Estimates from a network trained on simulations for real and hypothetical materials (not simulated directly):

an ML model of a dielectric-dependent hybrid with spin–orbit coupling run on KTaxNb1−xO3 (x = 0.25)/KTaxSb1−xO3 (x = 0.5) heterojunction, coherently strained to (001)-oriented LaScO3 (remark: this method failed a lab check) finished: valence band offset (KTa0.25Nb0.75O3 relative to KTa0.5Sb0.5O3) = 0.47 eV
an ML model of a dielectric-dependent hybrid with spin–orbit coupling run on β-AlInxGa1−xO3 (x = 0.25)/β-(AlxIn1−x)2O3 (x = 0.75) heterojunction, coherently strained to (010)-oriented β-Al0.5Ga1.5O3 (remark: this method failed a lab check) finished: valence band offset (β-AlIn0.25Ga0.75O3 relative to β-Al1.5In0.5O3) = 0.16 eV
an ML model of a dielectric-dependent hybrid with spin–orbit coupling run on CaxPb1−xHfO3 (x = 0.5)/SrZrxHf1−xO3 (x = 0.75) heterojunction, coherently strained to (001)-oriented BaZr0.75Sn0.25O3 (remark: this method failed a lab check) finished: valence band offset (Ca0.5Pb0.5HfO3 relative to SrZr0.75Hf0.25O3) = 1.26 eV
an ML model of a dielectric-dependent hybrid with spin–orbit coupling run on LaScO3/PbTiO3 heterojunction, coherently strained to (001)-oriented SrHf0.25Ti0.75O3 (remark: this method failed a lab check) finished: valence band offset (LaScO3 relative to PbTiO3) = -1.10 eV